Properties predicted by machine learning for possibly hypothetical materials (not simulated directly)

We ran ML-r2SCAN meta-GGA on a-ZrO₂ with a crystalline Zr₃MoN₄ metal gate, with 4.5 O/nm² at the interface (remark: a learned potential made the glass; this method failed a lab check) and found that its effective workfunction Φ_eff is 4.2 eV.
When alpha-CaCr₂O₄ (300 K) is calculated with ML-r2SCAN+U, the isotopically pure lattice thermal conductivity is 20 W/(m K).
We ran an ML model of the study of adsorption in HSE06+D4 (starting from r2SCAN's structures) on the (104) surface of Co3RhSb4 in P2/m and found that its CO adsorption energy (HSE06+D4) is -2.0 eV.
We ran ML-r2SCAN meta-GGA on Sr2InIrO6 in Fm-3m and found that its modulus of elasticity in shear is 70 GPa.
When Li₂MgSi in P4̄3m is calculated with ML-r2SCAN, quasi-harmonic to first order, the r2SCAN-calculated average linear thermal expansivity at T = 300 K is 26 ppm/°C.
We ran ML-r2SCAN+rVV10 on Ba₄GeBi₄ in P4₂/nmc and found that its predicted VBM–CBM gap is 0.0 eV.
We ran ML-r2SCAN+rVV10 on amorphous La39Ti28Ge27Se6 oxide (remark: a learned potential made the glass) and found that its mass per unit volume is 5.1 g/cm^3.
We ran ML-HSE06 hybrid DFT on CsTl₇O₈F₁₂ in P1̄ and found that its high-frequency dielectric constant ε∞ is 3.1.
When a-Ga₀.₉Ti₀.₁O₁.₃₃N₀.₁₅ deposited on single-layer molybdenum disulfide is calculated with ML-r2SCAN with hybrid band edges (remark: a learned potential made the glass; this method failed a lab check), the conduction-edge offset (Ga₀.₉Ti₀.₁O₁.₃₃N₀.₁₅ relative to MoS₂) is 0.4 eV.
When glassy Hf₁₆.₈Al₁₂.₈Y₇O₆₃.₄ is calculated with ML-r2SCAN+rVV10 (remark: a learned potential made the glass), the mass per unit volume is 6.8 g/cm^3.
When Tl₂TeSe₄ in I4/m is calculated with ML-r2SCAN+rVV10, the modulus of elasticity in shear is 14 GPa.
We ran ML-r2SCAN+rVV10 on the (510) W₃TeSe₅ surface in Cm (from the bulk band edges) and found that its valence band maximum below the vacuum level is 5.0 eV.
We ran ML-r2SCAN meta-GGA on a-Al₂O₃ with a GaMn metal gate (remark: a learned potential made the glass) and found that its unrelaxed work of adhesion is 0.6 J/m².
When SmNb2N4 in Pnma is calculated with ML-r2SCAN meta-GGA, the formation energy is -1.4 eV per atom.
When MnZn₂TeS₃ in P1 is calculated with ML-r2SCAN and HSE06, the εs is 11.
We ran ML-r2SCAN meta-GGA on glassy In₂₅.₉W₇.₆Zn₂.₅O₆₄ (remark: a learned potential made the glass) and found that its static k value is 17.
When BaHf₈MgInSnRu₄ in P6̄m2 is calculated with ML-r2SCAN meta-GGA, the intraband plasma frequency is 2.8 eV.
We ran an ML model of the study of a defect (r2SCAN, against HSE06's band edges) on Br replacing Se (Br_Se) in Cu₂MgSiSe₃S in Cm (remark: further charges may be stable) and found that its defect formation energy E_f (EF at midgap, most favorable chemical potentials) is 1.4 eV.
We ran ML-r2SCAN+U+rVV10 on FeGeF₇ in P2₁/m and found that its effective mass of holes is 11 m₀.
When the (0001) surface of NbCo3Ir8 in P-3m1 is calculated with ML-RPBE, the energy of nitrogen adsorption with the revised Perdew–Burke–Ernzerhof (RPBE) functional is 0.1 eV.
When La2CuN in Cmcm is calculated with ML-r2SCAN meta-GGA, the bulk elastic modulus is 74 GPa.
We ran ML-r2SCAN+rVV10 on Pb(001) on LaAlO3(10−10) (rhombohedral perovskite structure) (remark: this method failed a lab check) and found that its ideal work of separation (W_sep) is 0.4 J/m².
We ran ML-r2SCAN with HSE06 band edges on a WIr/diamond(110) Schottky junction (remark: this method failed a lab check) and found that its Schottky barrier height for electrons is 4.4 eV.
We ran ML-r2SCAN meta-GGA on Li₂BeSiO₄ in I4̄2m (remark: without LO-TO splitting) and found that its highest optical phonon frequency at Γ is 929 cm-1.
We ran ML-r2SCAN meta-GGA on (Tl,Po)Ox-inserted amorphous SiO₂/HfO₂ (inserted cations: 75% Tl, 25% Po) (remark: a learned potential made the glass; this method failed a lab check; the HfO2 is largely crystalline) and found that its ΔVt is -1.13 V.
We ran ML-r2SCAN meta-GGA on In6TeO12 in R-3 and found that its εs is 15.
We ran ML-r2SCAN meta-GGA on a hafnium nitride/3C-SiC(100) Schottky junction and found that its interface energy per unit area is 0.9 J/m².
We ran ML-r2SCAN+rVV10 on amorphous Bi24Al20Te50S6 (remark: a learned potential made the glass) and found that its mass per unit volume is 5.5 g/cm^3.
When K2Ba3Mn6CoN7 in P21 is calculated with ML-r2SCAN meta-GGA (remark: without LO-TO splitting), the highest optical phonon frequency at Γ is 655 cm-1.
We ran ML-HSE06 hybrid DFT on ZnTiO₃ in Cmc2₁ and found that its predicted VBM–CBM gap is 4.2 eV.
We ran ML-r2SCAN meta-GGA on La3ScC2N4O4 in Cc and found that its bulk elastic modulus is 114 GPa.
When the (021) surface of Ac3La9In4S24 in Cmc21 is calculated with ML-r2SCAN+rVV10, the surface formation energy is 0.8 J/m².